Calculated results with some random noise added

We ran approximate HSE06 on a complex of a zirconium-on-hafnium substitution and a titanium-on-hafnium substitution in monoclinic HfO<sub>2</sub> and found that its transition level below conduction band (0/-1) is 1.6 eV.